Learned estimates of DFT results.

With ML-r²SCAN, we obtain for orthorhombic Li2CoO2 (space group Immm) a Debye temperature of the mean phonon frequency of 745 K.

Calculations on tetragonal Ga2SiSe (space group I-42d) with ML-r2SCAN+rVV10 yield a Debye temperature of the mean phonon frequency of 383 K.

Calculations on BaP (space group P-62m) with ML-r2SCAN+rVV10 yield a Debye temperature of the mean phonon frequency of 280 K.

Calculations on tetragonal ordered Cs1.5K0.5Te (space group P-4m2) with ML-r2SCAN+rVV10 yield a Debye temperature of the mean phonon frequency of 128 K.

Calculations on tetragonal H20C12N2O5 (space group P-4) with ML-r²SCAN yield a Debye temperature of the mean phonon frequency of 2153 K.

Calculations on Hf3Sc4Ta3Ge2B6 (space group I-4) with ML-r²SCAN yield a Debye temperature of the mean phonon frequency of 555 K.

With ML-r2SCAN+rVV10, we obtain for ZnSnSbNb (space group I212121) a Debye temperature of the mean phonon frequency of 274 K.

With ML-r2SCAN+rVV10, we obtain for trigonal SnB6Se8 (space group P-3m1) a Debye temperature of the mean phonon frequency of 648 K.